Estimated by a model fitted to DFT

We ran ML-r²SCAN+rVV10 on hexagonal LaSeF(0001) covered by cubic TmAu(111) (remark: this method failed a lab check: work of separation) and found that its work of separation is 1.73 J/m². When the Ca(001)–HfSiO₄(101) (zircon structure) interface is calculated with ML-r²SCAN+rVV10 (remark: this method failed a lab check: a work of adhesion's change between two substrates), the work of separation is 1.62 J/m².